Machine-learning estimates, not calculations

CuTe(001) (Pmmn)/OsAl2(110) (I4/mmm) was studied in ML-predicted r2SCAN+rVV10 (remark: this method failed a lab check: work of separation), where its ideal work of separation (W_sep) equals 1.4 J m⁻².
Within ML-predicted r2SCAN+rVV10, Cmcm ZrSi2(010) on Pa-3 PtP2(100) (remark: this method failed a lab check: work of separation) is found to have an ideal work of separation (W_sep) of 3.3 J m⁻².